Properties predicted by machine learning for materials that may not exist (not first-principles results).

We ran ML-r2SCAN with HSE06 band edges on Al on Zn's site in Mg2Zn3SeS4 (space group I-4m2) (remark: further charges may be stable) and found that its (+1/0) charge transition level above the VBM is 3.45 eV.
We ran ML-r2SCAN+rVV10 on a two-layer InO(OH) slab (remark: this method failed a lab check) and found that its work of separation W_sep is 0.686 J/m².
We ran ML-r2SCAN on Rb2Al2P2S (space group C2/m, monoclinic) and found that its hole mass is 1.19 m_e.
We ran ML-r2SCAN with HSE06's shift on non-crystalline Si0.65Sr0.2B0.15O1.13N0.4 (remark: a learned potential made the glass; this method failed a lab check) and found that its estimated Tauc bandgap E_g is 5.45 eV.